Machine-learning estimates, not calculations

α2-Ti<sub>3</sub>Al(10-10)/monoclinic NdSe<sub>2</sub>(100) interface by ML-r²SCAN+rVV10 (remark: this method failed a lab check: work of separation) -> work of separation per unit area 2.2 J/m²
cubic GaAs(110)/half-Heusler VFeSb(110) interface by ML-r²SCAN+rVV10 -> work of separation per unit area 2.49 J/m²
tetragonal NbAs(001)/hexagonal Ru(0001) interface by ML-r²SCAN+rVV10 -> work of separation per unit area 5.32 J/m²
P-6m2 NbN(10-10) on F-43m TbNiSb(100) by ML-r²SCAN+rVV10 (remark: this method failed a lab check: work of separation) -> work of separation per unit area 1.94 J/m²
orthorhombic Hf<sub>3</sub>AlN(010)/orthorhombic Ag<sub>3</sub>Sn(001) interface by ML-r²SCAN+rVV10 -> work of separation per unit area 3.15 J/m²
hexagonal Ta<sub>3</sub>AlC<sub>2</sub>(0001)/cubic Ba<sub>2</sub>MgWO<sub>6</sub>(110) interface by ML-r²SCAN+rVV10 (remark: this method failed a lab check: work of separation) -> work of separation per unit area 1.87 J/m²
fcc Ni(100)/orthorhombic Pd<sub>3</sub>Te<sub>2</sub>(110) interface by ML-r²SCAN+rVV10 -> work of separation per unit area 3.01 J/m²
Pm-3m FeNi3(110) on Pm-3m Ti3AlC(110) by ML-r²SCAN+rVV10 -> work of separation per unit area 4.62 J/m²